Surrogate-model predictions for real and hypothetical materials (not first-principles results):

## FeP2O6 (space group C2/m), 300 K
ML-r2SCAN+U results
κL,c: 3.0 W m-1 K-1

## RbNi2(BO3)Br2 (space group R32), 300 K
ML-DFT-r2SCAN results
κL,c: 0.7 W m-1 K-1

## Cs2Na2GeO4 (space group P-1), 300 K
ML-DFT-r2SCAN results
κL,c: 0.9 W m-1 K-1

## molybdenum triselenide (space group Pnma), 300 K
ML-r2SCAN+rVV10 results
κL,c: 2.2 W m-1 K-1

## RbCa2Ge2S5 (space group Immm), 300 K
ML-DFT-r2SCAN results
κL,c: 1.0 W m-1 K-1

## CsHoSe2 (space group P21/c), 300 K
ML-r2SCAN+rVV10 results
κL,c: 1.3 W m-1 K-1

## Dy3GaSb2Se2S7 (space group Cmmm), 300 K
ML-DFT-r2SCAN results
κL,c: 1.3 W m-1 K-1

## Y2FeRuO7 (space group Imma), at 300 K
ML-r2SCAN+U results
κL,c: 2.8 W m-1 K-1